Calculated results with some random noise added

When a N atom at an interstitial site beside C at a Ga site in wurtzite GaN is calculated with approximate HSE06, the transition level above valence band (+3/+2) is 0.63 eV.
When the B_Si-Co_i pair in diamond cubic Si [Fd-3m] is calculated with approximate HSE06, the binding energy with pair and constituents neutral is 2.04 eV.